Estimates from a network trained on simulations for possibly hypothetical materials (not simulated directly)

[ML-r²SCAN] orthorhombic Er₃Sb₂Se(001) (Immm): E_vac − E_F = 3.14 eV